# A fitted model's guesses for known or invented materials (not first-principles results)

With ML-r²SCAN+rVV10 with HSE06 band edges, we obtain for an orthorhombic BeAl$_2$O$_4$(100)/cubic PbS(100) heterostructure a barrier height for electrons going from PbS to BeAl$_2$O$_4$ of 5.01 eV. Calculations on an orthorhombic SrSnO$_3$(001)/hexagonal WSe$_2$(0001) heterostructure with ML-r²SCAN+rVV10 with HSE06 band edges yield a barrier height for electrons going from WSe$_2$ to SrSnO$_3$ of -0.08 eV. With ML-r²SCAN+rVV10 with HSE06 band edges, we obtain for a rhombohedral MgB$_9$N(0001)/cubic Sr$_3$SnO(110) heterostructure a barrier height for electrons going from Sr$_3$SnO to MgB$_9$N of 0.39 eV. With ML-r²SCAN+rVV10 with HSE06 band edges, we obtain for a cubic K$_2$Te(111)/cubic InAs(100) heterostructure a barrier height for electrons going from InAs to K$_2$Te of 1.44 eV. With ML-r²SCAN+rVV10 with HSE06 band edges, we obtain for a trigonal La$_2$O$_2$S(0001)/hexagonal InN(10$\bar{1}$0) heterostructure a barrier height for electrons going from InN to La$_2$O$_2$S of 2.70 eV. With ML-r²SCAN+rVV10 with HSE06 band edges, we obtain for a cubic NaF(100)/rhombohedral RbLaO$_2$(10$\bar{1}$4) heterostructure a barrier height for electrons going from RbLaO$_2$ to NaF of 0.51 eV. Calculations on Fm-3m BaTe(100) on Fm-3m K2Pt(111) with ML-r²SCAN+rVV10 with HSE06 band edges yield a barrier height for electrons going from K$_2$Pt to BaTe of -0.03 eV. With ML-r²SCAN+rVV10 with HSE06 band edges, we obtain for R-3c IrF3(01-12) on Pa-3 FeS2(100) a barrier height for electrons going from FeS$_2$ to IrF$_3$ of 1.57 eV. With ML-r²SCAN+rVV10 with HSE06 band edges, we obtain for P3121 Te(10-10) on P-3m1 SnS2(0001) a barrier height for electrons going from SnS$_2$ to Te of 0.29 eV. Calculations on a tetragonal InGaSb$_2$(100) [zincblende (110)]/tetragonal In$_2$S$_3$(001) heterostructure with ML-r²SCAN+rVV10 with HSE06 band edges yield a barrier height for electrons going from In$_2$S$_3$ to InGaSb$_2$ of -0.01 eV. Calculations on an orthorhombic GeSe(100)/cubic Rb$_2$SnCl$_6$(110) heterostructure with ML-r²SCAN+rVV10 with HSE06 band edges yield a barrier height for electrons going from Rb$_2$SnCl$_6$ to GeSe of 0.83 eV. With ML-r²SCAN+rVV10 with HSE06 band edges, we obtain for a rhombohedral Al$_4$C$_3$(0001)/cubic CrN(100) heterostructure a barrier height for electrons going from CrN to Al$_4$C$_3$ of 0.44 eV. Calculations on a tetragonal PbBrF(001)/cubic TlCl(100) heterostructure with ML-r²SCAN+rVV10 with HSE06 band edges yield a barrier height for electrons going from TlCl to PbBrF of -1.27 eV. Calculations on a cubic PbS(111)/orthorhombic BaCu$_2$S$_2$(101) heterostructure with ML-r²SCAN+rVV10 with HSE06 band edges yield a barrier height for electrons going from BaCu$_2$S$_2$ to PbS of -1.36 eV. Calculations on a rhombohedral KDyS$_2$(0001)/tetragonal ZrSiO$_4$(100) heterostructure with ML-r²SCAN+rVV10 with HSE06 band edges (remark: 4f levels left out) yield a barrier height for electrons going from ZrSiO$_4$ to KDyS$_2$ of 2.19 eV. With ML-r²SCAN+rVV10 with HSE06 band edges, we obtain for a trigonal Ag$_2$BaS$_2$(0001)/cubic LaP(100) heterostructure a barrier height for electrons going from LaP to Ag$_2$BaS$_2$ of 0.82 eV. With ML-r²SCAN+rVV10 with HSE06 band edges, we obtain for a tetragonal SrO$_2$(001)/rhombohedral NaHF$_2$(01$\bar{1}$2) heterostructure a barrier height for electrons going from NaHF$_2$ to SrO$_2$ of -0.75 eV. Calculations on a cubic CsCl(100)/cubic BaSnO$_3$(110) heterostructure, lattice match 2 with ML-r²SCAN+rVV10 with HSE06 band edges yield a barrier height for electrons going from BaSnO$_3$ to CsCl of 3.40 eV. With ML-r²SCAN+rVV10 with HSE06 band edges, we obtain for Fm-3m PbS(100) on P42/nmc ZrO2(101) a barrier height for electrons going from ZrO$_2$ to PbS of -1.99 eV. With ML-r²SCAN+rVV10 with HSE06 band edges, we obtain for a tetragonal La$_2$O$_2$Te(102)/tetragonal InGaAs$_2$(100) [zincblende (110)] heterostructure a barrier height for electrons going from InGaAs$_2$ to La$_2$O$_2$Te of 1.71 eV. Calculations on a cubic NaF(100)/monoclinic In$_2$Si$_2$O$_7$(110) heterostructure with ML-r²SCAN+rVV10 with HSE06 band edges yield a barrier height for electrons going from In$_2$Si$_2$O$_7$ to NaF of 2.41 eV. Calculations on a tetragonal CuInS$_2$(110)/TiO$_2$(110) [P4$_2$/mnm] heterostructure with ML-r²SCAN+rVV10 with HSE06 band edges yield a barrier height for electrons going from TiO$_2$ to CuInS$_2$ of 0.18 eV. With ML-r²SCAN+rVV10 with HSE06 band edges, we obtain for a cubic BaF$_2$(111)/cubic Si(100) heterostructure, lattice match 2 a barrier height for electrons going from Si to BaF$_2$ of 2.02 eV. With ML-r²SCAN+rVV10 with HSE06 band edges, we obtain for P4/nmm SrHCl(001) on P-4m2 Si3Ge(110) [diamond structure (100)], fit 2 a barrier height for electrons going from Si$_3$Ge to SrHCl of 1.98 eV. Calculations on an orthorhombic SiS$_2$(110)/hexagonal CuAlO$_2$(10$\bar{1}$0) heterostructure with ML-r²SCAN+rVV10 with HSE06 band edges yield a barrier height for electrons going from CuAlO$_2$ to SiS$_2$ of -0.57 eV. With ML-r²SCAN+rVV10 with HSE06 band edges, we obtain for C2/m As2Te3(201) on I-42d CuInSe2(110) a barrier height for electrons going from CuInSe$_2$ to As$_2$Te$_3$ of -0.03 eV. Calculations on I4/mmm Na4OI2(001) on Fm-3m Ba2MgWO6(100) with ML-r²SCAN+rVV10 with HSE06 band edges yield a barrier height for electrons going from Ba$_2$MgWO$_6$ to Na$_4$OI$_2$ of 1.08 eV. With ML-r²SCAN+rVV10 with HSE06 band edges, we obtain for a rhombohedral Bi$_2$GeTe$_4$(0001)/tetragonal CuGaS$_2$(101) heterostructure a barrier height for electrons going from CuGaS$_2$ to Bi$_2$GeTe$_4$ of -1.62 eV. Calculations on R-3m Cs2O(10-14) on F-43m ZnS(110) with ML-r²SCAN+rVV10 with HSE06 band edges yield a barrier height for electrons going from ZnS to Cs$_2$O of 1.00 eV. Calculations on an orthorhombic PdSe$_2$(001)/trigonal SiO$_2$(10$\bar{1}$0) heterostructure with ML-r²SCAN+rVV10 with HSE06 band edges yield a barrier height for electrons going from SiO$_2$ to PdSe$_2$ of -3.28 eV. Calculations on P42/mnm MgF2(101) on R-3m RbSmSe2(10-14) with ML-r²SCAN+rVV10 with HSE06 band edges (remark: 4f levels left out) yield a barrier height for electrons going from RbSmSe$_2$ to MgF$_2$ of 1.90 eV. Calculations on P4/n SrBr2(110) on P63/mmc Al5C3N(0001) with ML-r²SCAN+rVV10 with HSE06 band edges yield a barrier height for electrons going from Al$_5$C$_3$N to SrBr$_2$ of 1.04 eV.